# Learned estimates of DFT results (not first-principles results)

| Compound | Space group | Theory | Result |
|---|---|---|---|
| CaLu3CO3 | Pm-3m | ML-r²SCAN | net magnetic moment 0.000 μB per atom |
| BeHfV₂O₈ | I-4m2 | ML-r²SCAN | hole Frohlich coupling 4.4 |